Estimates, from a fitted model

# ML-estimated total thermal conductivity [W m⁻¹ K⁻¹]; ML-estimated melting temperature [kelvins]; ML-estimated volume per atom [Å³]; ML-estimated Debye temperature Θ_D [K]
Ba3Ni4Sn2 = 2.00, 1200, 26, 184
Cu3TbS3.23Se0.77 = 4.01, 1200, 18.5, 260
CeSbSe2S = 0.61, 1300, 26, 213
CeNi4Si12 = 14.5, 1500, 14.5, 552
Sr2.6Ba0.4Ir2O7 = 2.07, 1800, 13.8, 338
Sm3Al5O12 = 8.3, 2200, 11.1, 638
Mg2CdN2 = 7.1, 1600, 12.4, 482
Cu3NbS3.27Se0.73 = 2.89, 1400, 21, 285
SeF6 = 1.47, 150, 14.8, 152
K2LiGaP2 = 2.26, 1100, 23, 322
Na2La2ZrS6 = 1.04, 1500, 25, 255
HfCd4Ge3As8 = 1.66, 1100, 24, 238
Mg2C = 20.3, 1800, 13.5, 795
Hf0.08Ti0.92O2 (P-3m1, trigonal) = 4.18, 2000, 10.9, 643
Sc0.6Sb1.4Se3 (Pnma, orthorhombic) = 0.97, 1000, 26, 195
Ca2SnTaO6 = 2.71, 2300, 12.5, 484
Ce2MnO6 = 5.6, 2100, 12.1, 460
NaTb(WO4)2 = 2.64, 1500, 12.7, 329
Tb3Te4 = 2.79, 1900, 30, 198
K3TaSe4 = 0.90, 1100, 33, 143
ZnSbSO = 2.16, 1100, 19.9, 251
InSbSe3 = 0.69, 920, 26, 175
Ni3Sb4S3 = 11.3, 1100, 18.4, 292
Bi4Br6Cs8I18Pt = 0.233, 830, 43, 106